Values estimated by a neural network for known or invented materials (not simulated directly):

compound & space group & method & reflectance at 633 nm [%] \\
\hline
La3Rh2Ga intermetallic & Imm2, orthorhombic & ML-r2SCAN meta-GGA & 53 \\
SrTiSn3 intermetallic & P63/mmc, hexagonal & ML-r2SCAN meta-GGA & 52 \\